ML-r²SCAN+rVV10 with HSE06 band edges predicts that Pd(001) on Ti-ended CaTiO3(010) (orthorhombic perovskite structure) has an electron injection barrier of 1.00 eV.

ML-r²SCAN+rVV10 with HSE06 band edges gives Pd(111) on BiOCl(001) (matlockite structure) an electron injection barrier of 0.20 eV.

ML-r²SCAN+rVV10 with HSE06 band edges gives Ga(010) on top of Si₃N₄(10−10) (β-silicon nitride type) an electron injection barrier of 3.30 eV.

ML-r²SCAN+rVV10 with HSE06 band edges gives Ir(111) on top of shcherbinaite-type V₂O₅(001) an electron injection barrier of 0.47 eV.

ML-r²SCAN+rVV10 with HSE06 band edges gives CoAl(110) on top of SiO₂(100) (rutile type) an electron injection barrier of 2.83 eV.

ML-r²SCAN+rVV10 with HSE06 band edges predicts that Pt(111) on top of rutile-type SnO₂(100) has an electron injection barrier of 0.27 eV.

ML-r²SCAN+rVV10 with HSE06 band edges gives Fe(110) on top of orthorhombic perovskite-type LaScO₃(001) an electron injection barrier of 1.89 eV.

ML-r²SCAN+rVV10 with HSE06 band edges gives Ta(110) on NaTaO3(001) (orthorhombic perovskite structure) an electron injection barrier of 0.04 eV.

ML-r²SCAN+rVV10 with HSE06 band edges gives In(101) on top of Sn-ended orthorhombic perovskite-type CaSnO₃(010) an electron injection barrier of 1.01 eV.

ML-r²SCAN+rVV10 with HSE06 band edges gives Os(0001) on LaOBr(001) (matlockite structure) an electron injection barrier of 1.73 eV.

ML-r²SCAN+rVV10 with HSE06 band edges gives Sr(001) on top of β-NaFeO2-type MgSiN₂(100) an electron injection barrier of 2.64 eV.

ML-r²SCAN+rVV10 with HSE06 band edges predicts that NiAl(110) on top of matlockite-type BiOCl(001) has an electron injection barrier of 0.31 eV.